# ML estimates for real and hypothetical materials (not calculations)

| Formula | Space group | System | Theory | Remark | Result |
|---|---|---|---|---|---|
| KTlSe2 | R-3m, no. 166 | - | ML-r2SCAN+rVV10 | - | E_form -0.8 eV per atom |
| NaSr3In | Cmcm, no. 63 | - | ML-r2SCAN+rVV10 | - | bulk modulus 16 GPa |
| La6UO12 | R-3, no. 148 | neutral oxygen vacancy, O-rich | ML-r2SCAN | - | E_f 4.6 eV |
| Mo2Te3Se | P-6m2, no. 187 | Se_i migration, path: the easiest | ML-r2SCAN+rVV10 on a learned potential's paths | - | diffusion energy barrier 0.7 eV |
| Dy4Bi2S9 | Pnma, no. 62 | (201) facet | ML-PBEsol | - | γ_surf 0.7 J/m2 |
| R-3m CaCN2(11-20) on Pnma IrGe(001) | - | - | ML-r2SCAN+rVV10 | this method failed a lab check | ideal work of separation (W_sep) 1.1 J/m2 |
| SnIrTe | P2_13, no. 198 | (111) facet | ML-r2SCAN | - | WF 4.6 eV |
| 1L-MoS2 supported on Mo(110) | - | - | ML-r2SCAN+rVV10 with HSE06 band edges | this method failed a lab check | electron barrier height 0.8 eV |
| Ca3Hg3As4O16 | Fmm2, no. 42 | - | ML-r2SCAN | - | hole effective mass mh* 4 m_e |
| film of tetragonal SrNb4O6(001) on rhombohedral CuRhO2(01-12) | - | - | ML-r2SCAN+rVV10 | this method failed a lab check | ideal work of separation (W_sep) 1.9 J/m2 |
| InP0.4375As0.5625/In0.5Al0.5As0.4375P0.5625 heterojunction, pseudomorphic on GaSb(001) | - | - | ML-HSE06 + spin-orbit coupling | this method failed a lab check | VBO (InAs0.5625P0.4375 − In0.5Al0.5As0.4375P0.5625) 0.1 eV |
| Mn2ScTaO6 | P21/c | - | ML-r2SCAN+U | - | hole effective mass mh* 6 m_e |
| β-BeO2H2(011) with a matlockite-type BaHCl(001) overlayer | - | - | ML-r2SCAN+rVV10 with HSE06 band edges | - | VBO (BaHCl − BeO2H2) 2.2 eV |
| Ta(110) on MgWO4(010) (wolframite structure) | - | - | ML-r2SCAN+rVV10 | this method failed a lab check | separation work 1.6 J/m2 |
| Ga4Bi2O9 | P-3m1 | (0001) surface | ML-r2SCAN | - | ionization potential 5.0 eV |
| SrW5Si3 | Cmmm, no. 65 | - | ML-r2SCAN | - | plasma frequency 3.2 eV |
| ZnTi5 | Immm | - | ML-r2SCAN | - | bulk modulus 111 GPa |
| amorphous La54Ti25Ta21 oxide | - | - | ML-r2SCAN+rVV10 | a learned potential made the glass | Young's modulus E 90 GPa |
| MnCoNiSn | I-4m2, no. 119 | (213) facet | ML-r2SCAN | - | γ_surf 1.6 J/m2 |
| Hf3Zr3Fe2F30 | R-3c, no. 167 | temp. 300 K | ML-r2SCAN+U | - | κL (isotopically pure) 1.9 W/mK |
| Cr(110) on Hf-ended HfB2(0001) (aluminium diboride structure) | - | - | ML-r2SCAN+rVV10 | this method failed a lab check | separation work 4.6 J/m2 |
| FeRhSi2 | P4/mmm, no. 123 | (102) facet | ML-r2SCAN | - | WF 4.9 eV |
| RbCrHVP2O9 | P-1, no. 2 | - | ML-r2SCAN | - | r2SCAN high-frequency relative permittivity 3.3 |
| monolayer MoSSe (Se side down) on TiS2 | - | - | ML-r2SCAN+rVV10 | - | unrelaxed W_sep 0.3 J/m2 |